At the ML-r2SCAN level, the (100) surface of Cr3Ir [Pm-3n] shows a workfunction of 4.33 eV.
At the ML-r2SCAN level, the (10-1) facet of C2 Cl1 Sm3 [No. 12] shows a workfunction of 2.86 eV.
At the ML-r2SCAN level, the (10-10) surface of Os2As3 [P63/mmc] shows a workfunction of 4.92 eV.
At the ML-r2SCAN+rVV10 level, the (001) facet of intermetallic ScLa2 [No. 139] shows a workfunction of 2.87 eV.